# Learned estimates of DFT results for real and hypothetical materials (not calculations)

When nitrogen substituting for oxygen (N_O) in BaMoO₂F (P4/mmm) is calculated with ML-DD-RSH-CAM (remark: further charges may be stable), the E(0/1-) - E_VBM is 1.7 eV.
When V₆MoCr₃ (P2₁/m) is calculated with ML-r2SCAN, the formation energy from the elements is 0.0 eV per atom.
We ran ML-r2SCAN on the silicon–magnesium anti-site defect pair in MgSiP₂ (I4̄2d) (charge: 0) and found that its close anti-site pair energy is 1.8 eV.
We ran ML-r2SCAN+rVV10 on the (1 0 0) Si₉Ag₂Au surface (I4̄2d) and found that its WF is 4.7 eV.
We ran an ML model of the study of adsorption in HSE06 (starting from r2SCAN's structures) on the (110) surface of CdS (P-42m) and found that its adsorption energy E_ads of CO calculated with the HSE06 hybrid functional is -0.2 eV.
When a neutral vacancy on the lithium sublattice (V_Li) in LiInSeS (Cc) (Li-rich conditions) is calculated with ML-r2SCAN+rVV10, the defect formation enthalpy ΔHf is 3.7 eV.
We ran ML-r2SCAN+rVV10 on amorphous Zr51Hf32Bi17 oxide (remark: a learned potential made the glass) and found that its dens. is 7.4 g/cc.
We ran ML-r2SCAN+U on Ca₂Mn₃O₈ (C2/m) (remark: without LO-TO splitting) and found that its highest phonon wavenumber at q = 0 (without LO–TO splitting) is 685 1/cm.
We ran ML-r2SCAN on a neutral Tl vacancy in TlScW2O8 (C2/c) (Tl-rich) and found that its defect formation enthalpy ΔHf is 2.9 eV.
We ran ML-r2SCAN+rVV10 with HSE06 band edges on orthorhombic CrSBr(001) contacted by hexagonal AuSn(101̄1) (remark: this method failed a lab check) and found that its φBn is 0.3 eV.
We ran ML-r2SCAN on ordered Mg₂Ge₀.₅Si₀.₅ (P4/mmm) (at T = 300 K) and found that its κL (isotopically pure) is 9 W/m·K.
We ran ML-r2SCAN on a neutral vacancy on the tellurium sublattice (V_Te) in ScSi₂Te₃ (P6₃/mmc) (Te-rich conditions) and found that its defect formation enthalpy ΔHf is 1.9 eV.
We ran ML-r2SCAN on RbInW₂O₈ (P3̄m1) (remark: without LO-TO splitting) and found that its highest phonon wavenumber at q = 0 (without LO–TO splitting) is 1027 1/cm.
When Sr₃Rh₂Ge₃ (Cmcm) is calculated with ML-r2SCAN, the estimated VBM–CBM gap is 0.0 eV.
We ran ML-r2SCAN+rVV10 on HfS₂ monolayer contacted by NbSe₂ and found that its unrelaxed work of separation W_sep is 0.3 J m⁻².
We ran ML-r2SCAN, quasi-harmonic to first order on Na₃LuF₆ (F4̄3m) and found that its αV/3 at room temperature (r2SCAN) is 27 ppm/K.
We ran ML-HSE06 + SOC on the Cd₀.₈₇₅Zn₀.₁₂₅Se/Ga₀.₅₆₂₅In₀.₄₃₇₅As heterojunction, (001) orientation, at the in-plane lattice constant of GaAs (remark: this method failed a lab check) and found that its VBM of Zn₀.₁₂₅Cd₀.₈₇₅Se relative to In₀.₄₃₇₅Ga₀.₅₆₂₅As is -0.8 eV.
We ran ML-r2SCAN+rVV10 with HSE06 band edges on SnS monolayer contacted by W(111) (remark: this method failed a lab check) and found that its φBn is 0.8 eV.
When Gd₂Y₃Al₄CuNi₂Ag₆ (P6̄) is calculated with ML-r2SCAN, the bulk resistivity at room temperature is 49 μΩ cm.
When NbGa₁₂Bi₂O₂₄ (C2/m) is calculated with ML-r2SCAN, the formation energy from the elements is -2.0 eV per atom.
When a dilute Au solute in Nb (Im-3m) is calculated with ML-r2SCAN, the dissolution energy from the elemental solute is -0.7 eV.
When the (150) surface of CsH3 (Cmcm) is calculated with ML-r2SCAN, the surface energy is 0.1 J m⁻².
We ran ML-r2SCAN+rVV10 on TlEr3Te2 (Immm) and found that its formation energy from the elements is -1.2 eV per atom.